Surrogate-model predictions

At the ML-DFT-HSE06 level, the Cu–Nb complex (Cu_i–Nb_Hf) in o-HfO2 (Pca21, No. 29) shows a pair binding energy ((Nb_Hf–Cu_i)[3-] formed from Nb_Hf[2-] + Cu_i[-], energy released on pairing) of 0.71 eV.

According to surrogate DFT-HSE06, the vacancy–Ca complex (Vac_In–Ca_In) in bixbyite In2O3 (Ia-3, No. 206) has a pair binding energy ((Ca_In–Vac_In)[0] formed from Ca_In[-] + Vac_In[+], energy released on pairing) of 1.2 eV.

At the ML-estimated DFT-HSE06 level, Cl_i migration in MgO (singly positive) shows a migration barrier of 1.43 eV.

According to surrogate DFT-HSE06, the Te–C complex (Te_O–C_O) in A-type La2O3 has a pair binding energy ((C_O–Te_O)[-] formed from C_O[-] + Te_O[0], energy released on pairing) of 0.79 eV.

According to ML-estimated DFT-HSE06, P on Si's site next to interstitial Ni in zinc-blende SiGe (F-43m) (an ordered alloy) has a pair binding energy (Fermi energy at the conduction band edge, energy released on pairing) of 0.1 eV.

At the ML-predicted DFT-HSE06 level, the Na–La complex (Na_i–La_Zr) in monoclinic ZrO2 (remark: shallow levels aren't counted) shows a (+/0) donor level above the valence band of 0.6 eV.

According to ML-DFT-HSE06, the Mo–B complex (Mo_Si–B_C) in 4H-SiC (remark: shallow levels aren't counted) has a (0/-) acceptor level above the valence band of 2.4 eV.

At the ML-estimated DFT-HSE06 level, the F–C complex (F_O–C_O) in theta-Al2O3 shows a pair binding energy ((C_O–F_O)[0] formed from C_O[-] + F_O[+], energy released on pairing) of 0.96 eV.